Estimates, from a fitted model

# ML-estimated band gap [electronvolts]; ML-estimated Young modulus [GPa]; ML-estimated characteristic Debye temperature [kelvin]; ML-estimated polycrystalline bulk modulus [GPa]; ML-estimated hardness [GPa]
Ba1.712Pb0.1H2.618Br 2.6 41.4 210 27.0 1.8
GdCd3.96Zn0.04B3S10 2.7 49.1 245 47.3 2.7
In2Ba4S2Se5 2.4 52 196 36.7 1.9
ErTl0.7Na0.3Te2 1.2 48.4 155 32.3 1.6
In2BAs3O12 4.2 78 365 60 5.2
Cu2SnMgSe4 (I-4) 1.2 57 238 56 2.3
NbKS2O7 3.7 43.6 303 24.7 3.0
CdLiNaSe2 2.1 47.7 242 35.7 1.1